Learned estimates of DFT results for real and hypothetical materials (not calculations).

ML-r²SCAN with hybrid band edges run on La0.6Ta0.4O1.9/1L MoSe2 interface (remark: a learned potential made the glass; this method failed a lab check) finished: conduction band discontinuity (La0.6Ta0.4O1.9 relative to MoSe2) = 2.71 eV
ML-DFT (r2SCAN) run on a-Ag18Si33Sb49 (remark: a learned potential made the glass) finished: static dielectric constant = 28.6
ML-DFT (r2SCAN) run on GaN(10-10)–SrSi interface finished: specific interfacial energy = 0.77 J/m²
ML-DFT (r2SCAN) run on WNi4 on ZnO(10-10) finished: specific interfacial energy = 1.98 J/m²
ML-DFT (PBEsol) run on CsIn2SbAs (space group Pmmn) finished: bulk resistivity at room temperature = 43.6 μΩ cm
ML-r²SCAN, quasi-harmonic to first order run on BaSr2Al12O21 (space group C2/c) finished: r2SCAN-calculated average linear thermal expansivity at room temperature = 4.7 10⁻⁶/K
ML-hybrid DFT (HSE06) run on zinc orthophosphate (space group C2/c), (001)-oriented surface, from the bulk band edges finished: VBM depth below vacuum = 9.12 eV
ML-DFT (r2SCAN) run on CoW on amorphous ZrO2 (remark: a learned potential made the glass) finished: work of separation with slabs frozen at the interface geometry = 2.94 J/m²
ML-DFT (r2SCAN) run on SiIr gate electrode on HfO2 (remark: a learned potential made the glass) finished: work of separation with slabs frozen at the interface geometry = 2.07 J/m²
ML-r²SCAN+rVV10 with HSE06 band edges run on cubic CdS(110)/tetragonal LaOF(100) heterostructure finished: valence band offset ΔEv (positive if lower in LaOF) = 1.51 eV
ML-hybrid DFT (HSE06) run on NaTbZnSe3 (space group Cmcm), (010)-oriented surface, from the bulk band edges (remark: 4f levels left out) finished: VBM depth below vacuum = 4.66 eV
ML-r²SCAN+U run on Zn4Cd3Ni4P6O31 (space group C2) finished: plasma frequency ωp = 0.46 eV